Estimated by a model fitted to DFT

Formula, Method, Work of separation [J/m²]
Fd3̄m HfMo₂(111)/Fd3̄m YIr₂(111) interface, ML-predicted r²SCAN+rVV10, 6.2
Fd3̄m LuIr₂(111)/R3̄c Ti₂O₃(0001) interface, ML-predicted r²SCAN+rVV10, 3.7